Predictions of a model fitted to DFT for materials that may not exist (not first-principles results):

[ML-DFT-r2SCAN] (SnO₂)₀.₅₃(GeO₂)₀.₃₆₅(In₂O₃)₀.₁₀₅ glass (remark: a learned potential made the glass): static dielectric constant = 13